Machine-learning estimates, not calculations

* monoclinic zirconium(IV) oxide (space group P2₁/c), pair made of interstitial vanadium and substitutional Ca on the Zr site: ML-predicted DFT-HSE06 complex binding energy (> 0 is attractive) for (Ca_Zr–vanadiumᵢ)⁻² from Ca_Zr⁻² + vanadiumᵢ⁰ 0.37 eV
* wurtzite aluminium nitride (space group P6₃mc), pair made of substitutional Te on the N site and substitutional Cl on the N site (Te_N–Cl_N): ML-estimated DFT-HSE06 complex binding energy (> 0 is attractive) for (Cl_N–Te_N)⁺¹ from Cl_N⁰ + Te_N⁺¹ 0.44 eV
* rutile tin(IV) oxide, pair made of substitutional F on the O site and substitutional C on the O site (F_O–C_O): estimated DFT-HSE06 complex binding energy (> 0 is attractive) for (C_O–F_O)⁰ from C_O⁻¹ + F_O⁺¹ 0.72 eV
* 2H-MoS2 (space group P63/mmc), As on S's site next to a vacancy of Mo: ML-DFT-HSE06 complex binding energy (> 0 is attractive) for Fermi level at the conduction band minimum 0.27 eV
* α-Al2O3 (space group R-3c), interstitial Cu next to interstitial vanadium (V, which isn't a vacancy): estimated DFT-HSE06 complex binding energy (> 0 is attractive) for neutral pair from neutral constituents 2.15 eV
* C (space group Fd-3m), Al on C's site next to vanadium (V, which isn't a vacancy) on C's site: ML-estimated DFT-HSE06 complex binding energy (> 0 is attractive) for (Al_C–vanadium_C)⁰ from Al_C⁻¹ + vanadium_C⁺¹ 1.15 eV
* 4H-carborundum, pair made of substitutional Se on the Si site and substitutional Mg on the Si site (Se_Si–Mg_Si): ML-predicted DFT-HSE06 complex binding energy (> 0 is attractive) for (Mg_Si–Se_Si)⁺¹ from Mg_Si⁻¹ + Se_Si⁺² 1.27 eV
* cubic Y2O3 (space group Ia-3), Cl on O's site next to La on Y's site: ML-DFT-HSE06 complex binding energy (> 0 is attractive) for (Cl_O–La_Y)⁻¹ from Cl_O⁻¹ + La_Y⁰ 0.28 eV
* zinc-blende InP (space group F-43m), Mg on In's site next to interstitial C: ML-DFT-HSE06 complex binding energy (> 0 is attractive) for (Mg_In–Cᵢ)⁺¹ from Mg_In⁻¹ + Cᵢ⁺² 1.2 eV
* alpha-quartz silicon(IV) oxide (space group P3₂21), pair made of substitutional Sc on the Si site and an O-on-Si antisite defect (Sc_Si–O_Si): surrogate DFT-HSE06 complex binding energy (> 0 is attractive) for (O_Si–Sc_Si)⁻³ from O_Si⁻² + Sc_Si⁻¹ -0.43 eV
* β-Ga2O3 (space group C2/m), P on O's site next to Ta on Ga's site: estimated DFT-HSE06 complex binding energy (> 0 is attractive) for (P_O–Ta_Ga)⁻¹ from P_O⁻¹ + Ta_Ga⁰ 0.24 eV
* zinc-blende ZnSe (space group F-43m), As on Se's site next to In on Zn's site: estimated DFT-HSE06 complex binding energy (> 0 is attractive) for Fermi level at the conduction band minimum 0.7 eV
* ferroelectric orthorhombic hafnium(IV) oxide, pair made of substitutional La on the Hf site and substitutional Be on the Hf site (La_Hf–Be_Hf): ML-estimated DFT-HSE06 complex binding energy (> 0 is attractive) for (Be_Hf–La_Hf)⁰ from Be_Hf⁺¹ + La_Hf⁻¹ 1.59 eV
* indium gallium zinc oxide (space group P2/m), pair made of substitutional Re on the Ga site and substitutional Na on the In site (Re_Ga–Na_In), ordered alloy structure: ML-DFT-HSE06 complex binding energy (> 0 is attractive) for (Na_In–Re_Ga)⁺¹ from Na_In⁻² + Re_Ga⁺³ 1.94 eV
* rutile GeO2 (space group P42/mnm), Al on Ge's site next to Si on O's site: ML-estimated DFT-HSE06 complex binding energy (> 0 is attractive) for (Al_Ge–Si_O)⁺³ from Al_Ge⁻¹ + Si_O⁺⁴ 2.09 eV
* hexagonal gallium mononitride, pair made of substitutional Mg on the Ga site and substitutional As on the Ga site (Mg_Ga–As_Ga): surrogate DFT-HSE06 complex binding energy (> 0 is attractive) for (As_Ga–Mg_Ga)⁺¹ from As_Ga⁺² + Mg_Ga⁻¹ 1.03 eV